Properties predicted by machine learning for known or invented materials

Calculations on the (10-12) facet of trigonal As6W3O19 in P3112 with ML-r2SCAN+U yield a height of occupied surface states above the valence-band maximum (VBM) of 0.6 eV.
Calculations on the (01-1) surface of Tb2Ge2O7 in P-1 with ML-DFT-r2SCAN yield a height of occupied surface states above the valence-band maximum (VBM) of 0.35 eV.